README: all listed values are machine-learned estimates of what the stated method would give and should not be cited as calculations or measurements. Some random noise has been added.

The relaxed work of separation (impurity left on the energetically preferred surface) obtained with surrogate r2SCAN+rVV10 for the interface between TiN(001) and MoSi2(001) (molybdenum disilicide structure) containing Al at an areal density of 14.7 nm^-2 (remark: this method has passed no lab check, and failed one on pairs that react) is 1.2 J/m2.
The short answer is that the surrogate r2SCAN+rVV10 interfacial work of separation for the Pb(001)-on-RhSi(110) (FeSi structure) interface carrying 9.7 atoms of C per square nanometre (remark: this method has passed no lab check, and failed one on pairs that react) is 1.0 J/m².
Property: film-substrate work of separation (including relaxation, with the impurity remaining on the surface where it is more stable); system: Cd(0001) in contact with V-ended aluminium diboride-type VB2(0001) across an interface containing O impurities at 7.4e14 cm⁻² (remark: not checked against measurements); surrogate r2SCAN value: 0.8 J/m².
The entry for Au(001) in contact with ζ-Fe2N-type W2C(101) across an interface containing 1.3e15 atoms/cm² of Cl (remark: this method has passed no lab check, and failed one on pairs that react) records the surrogate r2SCAN+rVV10 relaxed work of separation (cost per unit area of detaching the film, with the impurity on the more favourable face) as about 1.0 J/m2.
Here the film-substrate work of separation (including relaxation, with the impurity remaining on the surface where it is more stable) for LiF(001) (rock salt structure) coated with In(101), with Zr at a dose of 5.4e14 cm^-2 at the boundary (remark: not checked against measurements) is given by surrogate r2SCAN as about 0.5 J/m2.
Based on surrogate r2SCAN+rVV10, the relaxed work of separation (cost per unit area of detaching the film, with the impurity on the more favourable face) for Mo(110) on Mo-ended cubic perovskite-type SrMoO3(001) with 4.8e14 atoms/cm² of C where the two meet (remark: this method has passed no lab check, and failed one on pairs that react) is estimated at 2.3 J/m2.
According to surrogate r2SCAN+rVV10, the separation energy per unit area (after relaxation, impurity kept on the side that minimizes the energy) for the NiAl(110)-on-Li2O(110) (antifluorite structure) interface carrying a sheet density of 1.4e15 F atoms per cm² (remark: this method failed a lab check: a work of adhesion's change between two substrates) equals 1.4 J/m².
In surrogate r2SCAN, the relaxed separation work (lower of the values for leaving the impurity on the film or on the substrate) associated with a layer of Cd(0001) on a substrate of HfO2(001) (baddeleyite structure) with F at a dose of 1.3e15 cm^-2 sandwiched between them (remark: not checked against measurements) is 1.41 J/m2.
Our surrogate r2SCAN estimate of the work of adhesion (energy per area to part the interface into relaxed surfaces, leaving the impurity where the energy is lower) for an overlayer of TiN(001) on Al2O3(0001) (corundum structure) with 7.2 atoms of N per square nanometre at the buried interface (remark: not checked against measurements) is 0.6 J/m².
If you need the relaxed work of adhesion for Ba(110)/rock salt-type TiC(110) with 2.8e14 atoms/cm² of Cl between film and substrate (remark: not checked against measurements), surrogate r2SCAN gives 2.1 J/m2.
